# Estimates from a network trained on simulations for possibly hypothetical materials

Cd3Se2S (space group Cc, #9), Sn_{Cd} center | ML-HSE06 (remark: further charges may be stable) | ε(+/0) − E_v: 1.48 eV
FrPaAs2 (space group R-3m, #166), Sn_{As} center | ML-r2SCAN+rVV10 with HSE06 band edges (remark: further charges may be stable) | ε(+/0) − E_v: 0.41 eV
Mg3SnP2Se2 (space group P1, #1), Mg_{Sn} center | ML-HSE06 (remark: further charges may be stable) | ε(+/0) − E_v: 0.46 eV
Fe2AlN3 (space group Imm2, #44), Si_{N} center | ML-r2SCAN with HSE06 band edges (remark: further charges may be stable) | ε(+/0) − E_v: 1.38 eV
YBO3 (space group P21/m, #11), O_{i} center | ML-DD-RSH-CAM (remark: further charges may be stable) | ε(+/0) − E_v: 1.74 eV
RbLuGeTeO7 (space group Ima2, #46), Rb_{Ge} center | ML-HSE06 (remark: further charges may be stable) | ε(+/0) − E_v: 0.83 eV
ordered Sr0.5Ca0.5O (space group I41/amd, #141), La_{Sr} center | ML-r2SCAN with HSE06 band edges (remark: further charges may be stable) | ε(+/0) − E_v: 5.02 eV
Y2As4O9 (space group P-1, #2), As_{i} center | ML-HSE06 (remark: further charges may be stable) | ε(+/0) − E_v: 2.33 eV
CuAlCl4 (space group P-42c), Er on Cu's site | ML-HSE06 (remark: further charges may be stable; 4f levels left out) | ε(+/0) − E_v: 2.43 eV
Bi2Se3 (space group C2/m), F on Se's site | ML-DD-RSH-CAM (remark: further charges may be stable) | ε(+/0) − E_v: 0.80 eV
ordered Sn0.875Ge0.125S2 (space group Immm, #71), V_{Ge} center | ML-HSE06 (remark: further charges may be stable) | ε(+/0) − E_v: 0.85 eV
SrGa2SiN4 (space group I-42m, #121), Ga_{Sr} center | ML-HSE06 (remark: further charges may be stable) | ε(+/0) − E_v: 2.18 eV
Sn3N4 (space group Fd-3m, #227), In_{Sn} center | ML-HSE06 (remark: further charges may be stable) | ε(+/0) − E_v: 0.26 eV
BeCdSi2P4 (space group I-4, #82), B_{Si} center | ML-r2SCAN with HSE06 band edges (remark: further charges may be stable) | ε(+/0) − E_v: 0.17 eV
SrCaSi (space group Pnma), interstitial Si | ML-HSE06 (remark: further charges may be stable) | ε(+/0) − E_v: 0.60 eV
YO3 (space group P-421m, #113), V_{O} center | ML-r2SCAN with HSE06 band edges (remark: further charges may be stable) | ε(+/0) − E_v: 1.01 eV
ScTaO4 (space group Pnc2, #30), Nd_{Ta} center | ML-HSE06 (remark: further charges may be stable; 4f levels left out) | ε(+/0) − E_v: 0.85 eV
LuAgO2 (space group Pnma), Ho on Ag's site | ML-DD-RSH-CAM (remark: further charges may be stable; 4f levels left out) | ε(+/0) − E_v: 3.32 eV
MgOsH8 (space group I-4), Sb on Os's site | ML-r2SCAN with HSE06 band edges (remark: further charges may be stable) | ε(+/0) − E_v: 2.59 eV
BaZn2(AsO4)2 (space group P21/c, #14), Se_{As} center | ML-r2SCAN with HSE06 band edges (remark: further charges may be stable) | ε(+/0) − E_v: 3.64 eV
AgBe2GaTe4 (space group I-42m), Be on Ag's site | ML-HSE06 (remark: further charges may be stable) | ε(+/0) − E_v: 1.74 eV
tetragonal Mg2TiO4, Al_{Mg} center | ML-HSE06 (remark: further charges may be stable) | ε(+/0) − E_v: 4.21 eV
CuGaSe2 (space group I-42d), Mg on Cu's site | ML-r2SCAN with HSE06 band edges (remark: further charges may be stable) | ε(+/0) − E_v: 1.35 eV
HfSn6S8 (space group Fm-3m), Mn on Hf's site | ML-r2SCAN with HSE06 band edges (remark: further charges may be stable) | ε(+/0) − E_v: 0.01 eV
RbSbS2 (space group P-1), interstitial Sb | ML-HSE06 (remark: further charges may be stable) | ε(+/0) − E_v: 1.36 eV
SrCN2 (space group R-3m, #166), S_{N} center | ML-r2SCAN with HSE06 band edges (remark: further charges may be stable) | ε(+/0) − E_v: 2.58 eV
Cd2Bi2S6 (space group C2/m), Bi vacancy | ML-r2SCAN+rVV10 with HSE06 band edges (remark: further charges may be stable) | ε(+/0) − E_v: 0.62 eV
ordered Mg0.5Cd0.5SnP2 (space group I-4, #82), V_{P} center | ML-r2SCAN with HSE06 band edges (remark: further charges may be stable) | ε(+/0) − E_v: 0.65 eV
M-LiTa3O8, H_{i} center | ML-r2SCAN with HSE06 band edges (remark: further charges may be stable) | ε(+/0) − E_v: 4.57 eV
NaMnPaS4 (space group Imma, #74), Ir_{Mn} center | ML-HSE06 (remark: further charges may be stable) | ε(+/0) − E_v: 0.88 eV
Cu2CdGeSe2S2 (space group Fmm2, #42), In_{Cd} center | ML-DD-RSH-CAM (remark: further charges may be stable) | ε(+/0) − E_v: 1.58 eV
C7H10Ga3FAsO12P3 (space group P-1), O vacancy | ML-HSE06 (remark: further charges may be stable) | ε(+/0) − E_v: 2.23 eV